Estimates from a network trained on simulations for materials that may not exist (not first-principles results).

We ran ML-DFT-r2SCAN on monoclinic Au2F8Pt (P21/c) and found that its effective hole mass for density of states calculations is 10.8 m₀.

We ran ML-DFT-r2SCAN on rhombohedral Ac2MgO6Pd (R-3) and found that its Debye temperature from the mean lattice vibrational frequency is 611 K.